formula & space group & theory & bulk elastic modulus [GPa] \\
\hline
BeH$_{20}$C$_{11}$O$_{10}$ & P2$_1$2$_1$2$_1$ & ML-r2SCAN+rVV10 & 17.9 \\